Surrogate-model predictions

surrogate r2SCAN+rVV10 gives Mg(0001) on an AlAs(111)A substrate (remark: this method failed a lab check: work of separation) a work of separation W_sep of 1 J m⁻². surrogate r2SCAN+rVV10 gives Pt(111) on an YRh2(110) substrate a work of separation W_sep of 4.2 J m⁻². surrogate r2SCAN+rVV10 predicts that P6222 TaGe2(10-11) on P42/n Hf3Ge(100) has a work of separation W_sep of 4 J m⁻². surrogate r2SCAN+rVV10 predicts that AgI(100) on a Rb2HgO2(001) substrate has a work of separation W_sep of 0.3 J m⁻². surrogate r2SCAN+rVV10 gives Fm-3m Ir(111) on Pm-3n Nb3Sn(110) a work of separation W_sep of 5.8 J m⁻². surrogate r2SCAN+rVV10 gives HfB2(0001) on a CuAl2(110) substrate a work of separation W_sep of 3.9 J m⁻². surrogate r2SCAN+rVV10 predicts that ThNi2(10-11) on a trigonal GeO2(10-11) substrate (remark: this method failed a lab check: work of separation) has a work of separation W_sep of 2.9 J m⁻². surrogate r2SCAN+rVV10 predicts that Ag2BaS2(10-11) on a Ba2ZrO4(001) substrate has a work of separation W_sep of 0.8 J m⁻². surrogate r2SCAN+rVV10 predicts that YGe(010) on an InTe(110) substrate has a work of separation W_sep of 1.5 J m⁻². surrogate r2SCAN+rVV10 gives P42/mnm MoO2(001) on Fm-3m Ac(111) a work of separation W_sep of 2.9 J m⁻². surrogate r2SCAN+rVV10 gives ThRh3(100) on a MnBi(10-10) substrate a work of separation W_sep of 3.5 J m⁻². surrogate r2SCAN+rVV10 predicts that Fe(100) on an Al(110) substrate has a work of separation W_sep of 4.6 J m⁻². surrogate r2SCAN+rVV10 predicts that Nb3Au(110) on a Sb(0001) substrate has a work of separation W_sep of 2.7 J m⁻². surrogate r2SCAN+rVV10 predicts that LaPd3(100) on a Ti(0001) substrate has a work of separation W_sep of 4.6 J m⁻². surrogate r2SCAN+rVV10 predicts that Pa-3 CuS2(100) on Fd-3m Ge(100) (remark: this method failed a lab check: work of separation) has a work of separation W_sep of 1.1 J m⁻². surrogate r2SCAN+rVV10 gives SrN2O6(110) on a cubic ZnS(110) substrate a work of separation W_sep of 0.3 J m⁻². surrogate r2SCAN+rVV10 predicts that NbSe2(0001) on a CaSnF6(01-12) substrate (remark: this method failed a lab check: work of separation) has a work of separation W_sep of 0.1 J m⁻². surrogate r2SCAN+rVV10 predicts that LaPt2(110) on a TiH2(101) substrate has a work of separation W_sep of 2.3 J m⁻². surrogate r2SCAN+rVV10 predicts that InSb(110) on a BaMgF4(010) substrate has a work of separation W_sep of 0.2 J m⁻². surrogate r2SCAN+rVV10 predicts that Au(111) on a Nb5Ge3(211) substrate has a work of separation W_sep of 3.1 J m⁻². surrogate r2SCAN+rVV10 gives NbSi2(0001) on a TiTe2(0001) substrate a work of separation W_sep of 1 J m⁻². surrogate r2SCAN+rVV10 predicts that TiH2(101) on a cubic TaN(100) substrate has a work of separation W_sep of 1.8 J m⁻². surrogate r2SCAN+rVV10 gives Zr5Si3(0001) on a MgPd(111) substrate a work of separation W_sep of 3.9 J m⁻². surrogate r2SCAN+rVV10 predicts that Fm-3m Co(110) on P213 PdGa(110) has a work of separation W_sep of 3.6 J m⁻².